| formula | space group | system | method | remark | result |
|---|---|---|---|---|---|
| triclinic Na₁₃Tl₂ | P-1, No. 2 | (11-2) slab | ML-r2SCAN+rVV10 | - | electron work function 2.86 eV |
| tetragonal Sr₂CuO₂Cl₂ (strontium copper oxychloride) | I4/mmm, No. 139 | - | ML-HSE | - | electronic dielectric constant 3.75 |
| crystalline Nb₃W/a-HfO₂, with 4.5 interfacial O atoms per nm² | - | - | ML-r²SCAN | a learned potential made the glass; this method failed a lab check | Φm,eff 3.98 eV |
| I4₁/amd TiO₂ (112) on an I4₁/a CaMoO₄ (001) substrate | - | - | ML-r2SCAN+rVV10 | this method failed a lab check | ideal work of separation 1.46 J m⁻² |
| I4/mmm Ba₂HfS₄ (001) covered by Fm-3m Ag (100) | - | - | ML-r2SCAN+rVV10 with HSE06 band edges | this method failed a lab check | electron injection barrier -0.31 eV |
| SiO₂/HfO₂ (amorphous, oxide dipole layer with Sc/Ga = 75/25) | - | - | ML-r²SCAN | a learned potential made the glass; this method failed a lab check; the HfO2 is largely crystalline | shift in threshold voltage -0.092 V |
| hexagonal RaSiS₃ | P6₃/mmc, No. 194 | - | ML-r2SCAN+rVV10 | - | heat of formation -1.45 eV/atom |
| orthorhombic Te₆O₁₁F₂ | Cmcm, No. 63 | - | ML-r2SCAN+rVV10 | - | me* 1.59 mₑ |
| Cs2Mo2W2O13 | P-1 | - | ML-r²SCAN | - | me* 10.9 mₑ |
| cubic Cs₂AuI | Fm-3m, No. 225 | (331) slab | ML-r²SCAN | - | IP 4.69 eV |
| amorphous Se46Ta35Y19 oxide | - | - | an ML model of a learned potential | - | dens. 5.12 g/cc |
| Fdd2 Au₂O₃ (110) covered by P6₃/mmc Hf (0001) | - | - | ML-r2SCAN+rVV10 with HSE06 band edges | this method failed a lab check | electron injection barrier 1.12 eV |
| CsAgHfBr6 | P-31c | - | ML-HSE | - | estimated band-gap energy 4.00 eV |
| ScB₁₂ contact on Ge (100) | - | - | ML-r²SCAN | - | interfacial energy σ 1.52 J m⁻² |
| monoclinic Sc₄AgCu₃ | P2₁/m, No. 11 | (10-3) slab | ML-r²SCAN | - | electron work function 3.64 eV |
| Fm-3m CaS(100) on Fd-3m ZnRh2O4(110) | - | - | ML-r2SCAN+rVV10 with HSE06 band edges | - | valence band step from the substrate to the film -0.04 eV |